Please note that all values here are machine-learned estimates of the indicated method's results, not actual calculations or measurements. Some random noise has been added.

As for the Ag(001)/HfGeO4(001) (scheelite structure) interface with O impurities at 7.7e14 cm⁻² (remark: this method failed a lab check: a work of adhesion's change between two substrates), the separation energy per unit area (after relaxation, impurity kept on the side that minimizes the energy) with ML-estimated r2SCAN+rVV10 comes out at 0.4 J/m2.
The ML-estimated HSE06 value of the incremental interstitial binding energy for a vacant site bordered by two Te in substitutional positions in Si with an interstitial Au atom attached (remark: all defects neutral) is 3.8 eV.
For reference, the ML-estimated r2SCAN segregation energy (energy change on moving the dopant from inside the semiconductor to its most stable interface site) for the La/Si(111) interface with a single In atom replacing Si (remark: an idealized interface) is -1.3 eV.
Using ML-estimated r2SCAN+rVV10, we find that the film-substrate work of separation (including relaxation, with the impurity remaining on the surface where it is more stable) for Cu(111) in contact with Ta-ended ε-Fe2N-type Ta2N(0001) across an interface containing Si at an areal density of 4.1 nm^-2 (remark: this method has passed no lab check, and failed one on pairs that react) is 3.21 J/m².
